Estimated by a model fitted to DFT

- monoclinic HfO2 (space group P21/c), Al on Hf's site next to O on Hf's site: ML-estimated HSE06 binding energy of the complex (EF = Ev + Eg/2, positive = bound) 0.68 eV
- 3C-SiC (space group F-43m), Bi on C's site next to P on C's site: estimated HSE06 binding energy of the complex (Bi_C[+] + P_C[+] ⇌ (Bi_C–P_C)[2+], positive = bound) -0.53 eV
- GaN, Cu_i-Li_i complex: estimated HSE06 binding energy of the complex (Cu_i[+] + Li_i[+] ⇌ (Cu_i–Li_i)[2+], positive = bound) -0.14 eV